Output of a DFT surrogate for real and hypothetical materials.

We ran ML-DFT-r2SCAN on a neutral Te vacancy in La2O2Te (I4/mmm) (Te-rich) and found that its formation energy is 4.47 eV.
We ran ML-DFT-r2SCAN on a neutral Ni vacancy in Ni2F3Si (Fd-3m) (Ni-rich) and found that its formation energy is -0.05 eV.
We ran ML-r2SCAN, quasi-harmonic to first order on Cu2Au6Al (Fmmm) and found that its mean linear thermal expansion at 300 K by r2SCAN is 17.2 10⁻⁶/K.
When Co10 Cu3 Ge1 (No. 225) is calculated with ML-DFT-r2SCAN, the plasma frequency is 5.23 eV.
We ran ML-DFT-r2SCAN on the (100) surface of Sc2OS2 (P21/c) (from the bulk band edges) and found that its ionization energy is 5.72 eV.
We ran ML-r2SCAN+U on Mn1 Ni1 O6 Te2 (No. 5) (T = 300 K) and found that its isotopically pure lattice thermal conductivity is 2.50 W/(m K).
We ran ML-r2SCAN+rVV10 on Cd3Bi2O (Cmcm) and found that its formation energy is -0.35 eV per atom.
When the PrAlO₃ (10-14)/BaSb₂O₆ (11-20) heterojunction is calculated with ML-r2SCAN+rVV10 with HSE06 band edges (remark: 4f levels left out), the valence offset (film less substrate) is 1.11 eV.
When Ba4 Bi1 C4 (No. 5) is calculated with ML-r2SCAN+rVV10, from the Fermi surface, the mean plasma frequency is 1.68 eV.
When Mg2P2O7 (C2/m) is calculated with ML-DFT-HSE06, the electronic permittivity is 2.59.
We ran ML-r2SCAN+rVV10 on Ca2InCl5 (Cmcm) and found that its hole mass is 2.35 m_e.
When a-Sb₃₂Se₆₄Y₄ is calculated with ML-DFT-r2SCAN (remark: a learned potential made the glass), the static dielectric constant is 26.8.